Estimates for ideal, clean interfaces

When the In(001) [I4/mmm]/Na2HgO2(110) [I4/mmm] interface is calculated with estimated r2SCAN+rVV10 (remark: this method failed a lab check: work of separation), the interface separation energy is 0.6 J m-2.
When the NdSb(100) [Fm-3m]/CeO2(111) [Fm-3m] interface is calculated with estimated r2SCAN+rVV10 (remark: this method failed a lab check: work of separation), the interface separation energy is 1.2 J m-2.
When the LiBr(100) [Fm-3m]/NaBr(100) [Fm-3m] interface is calculated with estimated r2SCAN+rVV10, the interface separation energy is 0.2 J m-2.
When the SrPd2(100) [Fd-3m]/TiSb2(101) [I4/mcm] interface is calculated with estimated r2SCAN+rVV10, the interface separation energy is 2.2 J m-2.
When F-43m BeTe(110) on Fm-3m Rb2TeCl6(110) is calculated with estimated r2SCAN+rVV10, the interface separation energy is 0.3 J m-2.
We ran estimated r2SCAN+rVV10 on Fm-3m Cu(100) on Pbca ZnSb(010) (remark: this method failed a lab check: work of separation) and found that its interface separation energy is 1.8 J m-2.
When the MgCu2(110) [Fd-3m]/AuBr(001) [P42/ncm] interface is calculated with estimated r2SCAN+rVV10 (remark: this method failed a lab check: work of separation), the interface separation energy is 0.8 J m-2.